Surrogate-model predictions

We ran ML-predicted r2SCAN+rVV10 on I4/mmm WSi2(001) on P63/mmc WSe2(0001) (remark: this method failed a lab check: work of separation) and found that its ideal work of separation (W$_{sep}$) is 0.5 J/m2.
When Fm-3m RbH(110) on P63/mmc WSe2(0001) is calculated with ML-predicted r2SCAN+rVV10, the ideal work of separation (W$_{sep}$) is 0.3 J/m2.
When Fm-3m NbN(100) on Cmcm ScGe2(021) is calculated with ML-predicted r2SCAN+rVV10, the ideal work of separation (W$_{sep}$) is 1.7 J/m2.
When the PbFCl-type LaSF(001)/orthorhombic InI(111) interface is calculated with ML-predicted r2SCAN+rVV10, the ideal work of separation (W$_{sep}$) is 0.4 J/m2.
When the hexagonal LiO(10$\bar{1}$2)/hexagonal MoTe$_2$(0001) interface is calculated with ML-predicted r2SCAN+rVV10, the ideal work of separation (W$_{sep}$) is 0.4 J/m2.
We ran ML-predicted r2SCAN+rVV10 on Cu(001) on litharge-structured PbO(001) (remark: this method failed a lab check: a work of adhesion's change between two substrates) and found that its separation work is 0.9 J/m2.
When Pm-3m Pd3Sn(110) on P63/m Nb3Se4(10-10) is calculated with ML-predicted r2SCAN+rVV10, the ideal work of separation (W$_{sep}$) is 1.8 J/m2.
We ran ML-predicted r2SCAN+rVV10 on the face-centered cubic Pd(100)/antifluorite Na$_2$O(111) interface (remark: this method failed a lab check: work of separation) and found that its ideal work of separation (W$_{sep}$) is 0.7 J/m2.
We ran ML-predicted r2SCAN+rVV10 on Imm2 Cu2SnTe3(101) on R-3m Bi2Te3(0001) (remark: this method failed a lab check: work of separation) and found that its ideal work of separation (W$_{sep}$) is 0.4 J/m2.
We ran ML-predicted r2SCAN+rVV10 on the hexagonal PbI$_2$(0001)/cubic Rb$_2$SnCl$_6$(111) interface and found that its ideal work of separation (W$_{sep}$) is 0.2 J/m2.
When the rhombohedral Y$_2$C(0001)/monoclinic Ta$_6$S(10$\bar{1}$) interface is calculated with ML-predicted r2SCAN+rVV10, the ideal work of separation (W$_{sep}$) is 2.4 J/m2.
We ran ML-predicted r2SCAN+rVV10 on I4/mmm TaNi2(001) on Fm-3m YH2(111) and found that its ideal work of separation (W$_{sep}$) is 2.9 J/m2.